Sc3InSe6 (R3), In vacancy, in the growth that favours it most / ML-r2SCAN with HSE06 band edges (remark: further charges may be stable) / defect formation energy at mid-gap: 1.40 eV
Y<sub>3</sub>O<sub>4</sub>Br (Cmcm), Cl<sub>O</sub>, growth conditions giving the lowest defect formation energy / ML-r2SCAN with HSE06 band edges (remark: further charges may be stable) / defect formation energy at mid-gap: -0.60 eV